# ML estimates for possibly hypothetical materials

Formula & Theory & Remark & Interfacial work of separation [J/m²] \\
\hline
BaSnO3(100) with a NbIr3(100) overlayer & ML-r²SCAN+rVV10 & this method failed a lab check & 3.32 \\
ZnSnF6(11-20) with a Ti5Se4(110) overlayer & ML-r²SCAN+rVV10 & this method failed a lab check & 1.22 \\